BaAg2SiSe3S (P21) / ML-HSE06 hybrid DFT / estimated bandgap energy 1.6 eV
FeGaO4 (C2/m, monoclinic) / ML-HSE06 hybrid DFT / estimated bandgap energy 2.0 eV
GdMgGaO4 (Pa-3, cubic) / ML-HSE06 hybrid DFT / estimated bandgap energy 4.7 eV
BiN2F5 (Immm, orthorhombic) / ML-HSE06 hybrid DFT / estimated bandgap energy 4.8 eV
C15H9BrCl2O (P-1, triclinic) / ML-HSE06 hybrid DFT / estimated bandgap energy 3.5 eV
CdAl2SiN4 (Pc, monoclinic) / ML-HSE06 hybrid DFT / estimated bandgap energy 4.1 eV
Sr23Si8GeO40 (P2, monoclinic) / ML-HSE06 hybrid DFT / estimated bandgap energy 4.1 eV
CsTlMnCl4 (P21/m, monoclinic) / ML-HSE06 hybrid DFT / estimated bandgap energy 5.0 eV
Ca6Cr4Cu4SbAs9 (P-3m1, trigonal) / ML-HSE06 hybrid DFT / estimated bandgap energy 0.0 eV
EuGeO3Cl (C2/m) / ML-HSE06 hybrid DFT / estimated bandgap energy 3.1 eV
Br2O (I-42d) / ML-HSE06 hybrid DFT / estimated bandgap energy 2.5 eV
Sc2InCo2Cu2Te2 (P-4m2, tetragonal) / ML-HSE06 hybrid DFT / estimated bandgap energy 0.0 eV
CsRbLi2Pb2O6 (Cmcm, orthorhombic) / ML-HSE06 hybrid DFT / estimated bandgap energy 2.6 eV
Li2Zn3Ge3P4S4 (P-4, tetragonal) / ML-HSE06 hybrid DFT / estimated bandgap energy 2.4 eV
CaGa3LaO7 (C2, monoclinic) / ML-HSE06 hybrid DFT / estimated bandgap energy 4.9 eV
Au3N2 (I-43d, cubic) / ML-HSE06 hybrid DFT / estimated bandgap energy 0.0 eV